Estimated by a model fitted to DFT

| compound | symmetry | system | theory | remark | result |
|---|---|---|---|---|---|
| 4H-carborundum | P6_3mc | nearest-neighbor Zn_C–F_Si pair | ML-HSE06 | shallow levels aren't counted | (2-/-) charge transition level below the CBM 0.22 eV |
| monoclinic zirconium(IV) oxide | - | nearest-neighbor Li_i–Li_Zr pair | surrogate HSE06 | - | Eb (neutral defects, isolated defects minus complex) 5.12 eV |
| monoclinic HfO2 | P21/c | interstitial Li next to interstitial Li | ML-predicted HSE06 | shallow levels aren't counted | (0/2+) charge transition level above the VBM 4.99 eV |
| w-aluminium nitride | - | nearest-neighbor Fe_Al–Ca_Al pair | estimated HSE06 | - | Eb (Fermi level in the middle of the gap, isolated defects minus complex) 0.16 eV |
| monoclinic gallium sesquioxide | - | nearest-neighbor V_Ga–Mo_Ga pair | surrogate HSE06 | - | Eb ((Mo_Ga-V_Ga)[2+] from Mo_Ga[2+] + V_Ga[0], isolated defects minus complex) 1.69 eV |
| cubic diindium trioxide | - | nearest-neighbor In_i–V_O pair | estimated HSE06 | - | Eb ((V_O-In_i)[3+] from V_O[2+] + In_i[+], isolated defects minus complex) 0.35 eV |
| sapphire (aluminum(III) oxide) | - | nearest-neighbor F_i–La_Al pair | ML-HSE06 | shallow levels aren't counted | (0/+) charge transition level above the VBM 1.14 eV |
| silicon(IV) oxide | P3_221 | O-vacancy-assisted migration of O-site P, α-quartz, q = -1 | ML-r2SCAN | - | migration barrier 4.78 eV |